Estimates, from a fitted model

Columns: ML-estimated Debye temperature θ_D [K]; ML-estimated rigidity [gigapascals]; ML-estimated volume per atom V₀ [Å³]
AlSiPt: 310 51 15.87
Sn$_{0.91}$In$_{0.09}$: 160 14 27.2
Pr0.98Sb0.81Te1.1737S0.0363: 220 32 29.9
Ca$_{0.95}$Hf$_{0.05}$Ge$_2$: 300 33 23.0
Sr$_2$Zn$_2$Ni(SO)$_2$: 300 41 16.51
Bi$_{0.49}$PdPb$_{1.51}$: 160 21 23.9
CuGe$_4$: 320 40 18.31
HoPPd$_{0.17}$Rh$_{2.83}$: 300 70 15.46
Ca$_5$Ga$_3$: 260 17 29.9
HoTiTa: 210 34 21.8
Au3P11: 310 38 19.56
SrAg2SnS4: 200 16 23.6
Y3FeSb5: 250 36 24.6
LaTeO$_4$: 350 47 14.28
Cd2Re2S7: 250 29 20.3
TiReGe: 400 110 14.97